Predictions of a model fitted to DFT for materials that may not exist:

According to ML-DFT (r2SCAN), Al2 Ge4 La3 (space group C2/m) has a permittivity at 633 nm (ε2) of 17. At the ML-DFT (r2SCAN) level, Cs1 La1 Pt1 Y1 (space group P1) shows a permittivity at 633 nm (ε2) of 10. At the ML-DFT (r2SCAN) level, Al2 Ca5 Ge3 Zn2 (space group P4/mmm) shows a permittivity at 633 nm (ε2) of 20. According to ML-DFT (r2SCAN), Ag3 Ni4 (space group I4/mmm) has a permittivity at 633 nm (ε2) of 16. At the ML-DFT (r2SCAN) level, Pd8 Sc1 Si2 (space group Immm) shows a permittivity at 633 nm (ε2) of 22. At the ML-DFT (r2SCAN) level, C1 Ti2 Zn1 Zr1 (space group P4/mmm) shows a permittivity at 633 nm (ε2) of 21. At the ML-DFT (r2SCAN) level, Mg3Pd8RuRh2Au4 (space group P3m1) shows a permittivity at 633 nm (ε2) of 20. According to ML-DFT (r2SCAN), As1 C2 Ta3 (space group P6₃/mmc) has a permittivity at 633 nm (ε2) of 30.